tetragonal LaCoNiGe2 [I-4m2]
functional: ML-r2SCAN meta-GGA
net magnetization: 0.371 Bohr magnetons per atom

triclinic CoAl7W12O48 [P1]
functional: ML-PBE0
net magnetization: 0.019 Bohr magnetons per atom